Machine-learning estimates, not calculations

crystal & method & remark & ideal work of separation (W$_{sep}$) [J/m2] \\
\hline
Bi$_2$GeO$_5$(100) on a beryllium selenide (110) substrate & ML-estimated r2SCAN+rVV10 & - & 1.21 \\
HoRh(110) on a red lead (100) substrate & ML-estimated r2SCAN+rVV10 & this method failed a lab check: work of separation & 3.1 \\
iridium oxide (100) on an aluminum diboride (0001) substrate & ML-estimated r2SCAN+rVV10 & - & 6.03 \\
P212121 ZnO2H2(001) on R-3c ScBO3(10-14) & ML-estimated r2SCAN+rVV10 & - & 1.41 \\
Pm-3m NbIr3(100) on Cmc21 MoP2(111) & ML-estimated r2SCAN+rVV10 & - & 4.29 \\
Zr$_2$InN(10$\bar{1}$0) on a trinickel boride (001) substrate & ML-estimated r2SCAN+rVV10 & - & 2.95 \\
niobium disilicide (10$\bar{1}$0) on a Ca$_3$GeO(121) substrate & ML-estimated r2SCAN+rVV10 & this method failed a lab check: work of separation & 2.07 \\
PdHg(101) on an InGaAs$_2$(001) [zincblende (100)] substrate & ML-estimated r2SCAN+rVV10 & this method failed a lab check: work of separation & 1.21 \\